Surrogate-model predictions

ML-estimated r2SCAN+rVV10 predicts that the hexagonal Ti(0001)/orthorhombic LaYO3(110) interface (remark: this method failed a lab check: work of separation) has a work of separation of 2.16 J/m2.

ML-estimated r2SCAN+rVV10 gives the orthorhombic CaTi2O4(001)/cubic NbC(100) interface a work of separation of 1.41 J/m2.

ML-estimated r2SCAN+rVV10 predicts that the rhombohedral KLaO2(0001)/cubic CeO2(111) interface has a work of separation of 0.43 J/m2.

ML-estimated r2SCAN+rVV10 gives I41md TaAs(101) on Pm-3m TiRu(100) a work of separation of 4.14 J/m2.